Machine-learning estimates, not calculations

## Hf0.5Zr0.5O2 in hafnia's polar orthorhombic form, with Hf and Zr in alternate (001) planes, first-neighbour pair formed by Ti occupying one Zr site and the As-on-Zr substitution
surrogate HSE06 results
remark: shallow levels aren't counted
energy of the -2/-4 transition below the conduction band bottom: 0.74 eV

## wurtzite GaN (space group P63mc), complex of the Hf_Ga substitutional defect and one O atom in an interstitial position at nearest-neighbour separation
ML-estimated HSE06 results
binding energy in the neutral charge state: 1.28 eV

## rock-salt MgO, Li on Mg's site next to interstitial Cu
estimated HSE06 results
energy lowering upon pairing, Li_Mg(0) + Cu_i(+2) → Li_Mg–Cu_i(+2): 1.73 eV

## alpha-quartz SiO2, substitutional sulfur on the oxygen sublattice paired with interstitial fluorine
estimated HSE06 results
neutral-state association energy: 1.96 eV

## wurtzite ZnO, Re occupying one Zn site and one P atom in place of a host O atom on neighbouring sites
surrogate HSE06 results
binding energy with the Fermi level at the conduction band's bottom: 1.16 eV

## monoclinic HfO2, substitutional carbon on the oxygen sublattice paired with phosphorus on the hafnium site
ML-HSE06 results
binding energy for C_O(-2) + P_Hf(-1) → C_O–P_Hf(-3): 0.75 eV

## β-Ga2O3, B_Ga substitution paired with lithium replacing a gallium atom
ML-HSE06 results
remark: shallow levels aren't counted
ε(+2/+1) above the valence band maximum: 0.55 eV

## 4H-SiC, single B atom replacing Si with the K interstitial as its nearest neighbour
ML-HSE06 results
E_B (neutral): 3.78 eV